Please note that all values here are machine-learned estimates of the indicated method's results, not actual calculations or measurements. Some random noise has been added.

Within ML-predicted HSE06, the pair binding strength (energy by which the neutral pair lies below its separate neutral constituents) for silicon with one Ta atom in an interstitial position sitting right next to an extra Fe atom between lattice sites comes to 1.54 eV.
When the Mg-on-Si substitution next to the Be-on-Ge substitution in SiGe, ordered as zinc blende (the real alloy is random) (remark: all defects neutral) is treated with ML-predicted HSE06, the defect-pair binding energy is 1.43 eV.
The relaxed separation energy per unit area for TaN-ended Ta2N(10-11) (ε-Fe2N structure) covered first with B impurities at 9.2e14 cm⁻² and then with Mo(110) (remark: this method has passed no lab check, and failed one on pairs that react), according to ML-predicted r2SCAN+rVV10, is about 4.15 J/m².
If ML-predicted HSE06 is used for interstitial Pd bound to a cluster of three Se substituted next to a vacancy in Ge (Fd-3m), the resulting interstitial detachment energy (cost of moving the added interstitial far from the cluster, all species neutral) is 1.6 eV.
When the Cu-on-Sn substitution and the Na_i defect on neighbouring sites in rutile SnO2 is treated with ML-predicted HSE06, the pair binding energy (energy of the isolated neutral defects minus that of the neutral pair) is about 2.8 eV.
The ML-predicted HSE06 number for the pair binding strength (energy by which the neutral pair lies below its separate neutral constituents) of interstitial Zr immediately neighbouring Sc at a site normally held by Si in SiGe, ordered as zinc blende (the real alloy is random) is 2.39 eV.
Evaluating the work of adhesion (energy per area to part the interface into relaxed surfaces, leaving the impurity where the energy is lower) for the Ni(001)/LiTaO3(11-20) (lithium niobate structure) junction incorporating 7.4 atoms of O per square nanometre (remark: not checked against measurements) with ML-predicted r2SCAN gives about 0.72 J/m².
Estimated sequential binding energy (energy with which the preformed neutral cluster holds one further neutral interstitial) for the complex formed when one Ru atom in an interstitial position joins the dopant-decorated vacancy Se3V in silicon (ML-predicted HSE06): 1.07 eV.
Turning to Se substituting for Si at the Ti2Pd3/Si(001) interface (remark: an idealized interface), the ML-predicted r2SCAN interface segregation energy amounts to -1.6 eV.
The ML-predicted HSE06 data give the pair binding strength (energy by which the neutral pair lies below its separate neutral constituents) for a complex of the B_Ga substitutional defect and substitutional C on the P site at nearest-neighbour separation in zinc-blende GaP as about -0.3 eV.
Entry for the Sn(100)/ruthenium diboride-type OsB2(210) boundary decorated with 11.7 S atoms per square nanometre (remark: not checked against measurements): ML-predicted r2SCAN relaxed separation energy per unit area = 0.2 J/m².
Density functional theory with ML-predicted r2SCAN puts the interfacial work of separation for Mo(110) on V-ended V3Si(001) (A15 structure) with 1/4 ML of O where the two meet (remark: not checked against measurements) at 2.4 J/m².
The ML-predicted HSE06 data give the capture energy (drop in energy on adding one neutral interstitial to the neutral cluster) for the defect in Ge (Fd-3m) made by adding the Ni interstitial to a vacancy whose nearest neighbours include three Al as about 2.18 eV.
The incremental binding energy (separate cluster and interstitial minus the combined complex, all neutral) for the Mn interstitial trapped by a vacant site bordered by four P in substitutional positions in silicon, according to ML-predicted HSE06, is about 2.5 eV.
At the ML-predicted HSE06 level, the neutral-pair binding energy for an interstitial Al atom in the first coordination shell of a single Ni interstitial in BN (P63/mmc) is 2.4 eV.
Density functional theory with ML-predicted r2SCAN+rVV10 puts the work of separation (relaxed separated slabs minus the joined interface, per unit area, with the impurity on its preferred side) for RuAl(110) in contact with ζ-Fe2N-type W2C(111) across an interface containing Zr at a dose of 6.1e14 cm^-2 (remark: this method has passed no lab check, and failed one on pairs that react) at 3.73 J/m2.
